# Neural-network predictions for materials that may not exist (not calculations)

Task: estimate the ML-r²SCAN result for BaHf$_{11}$ (P6/mmm, No. 191).
Answer: elastic constant (C11) 160 GPa

Task: estimate the ML-r²SCAN result for Hf$_3$Sc$_2$Co$_6$CuSi$_5$ (Immm, No. 71).
Answer: sunlight absorbed by an opaque piece 47 %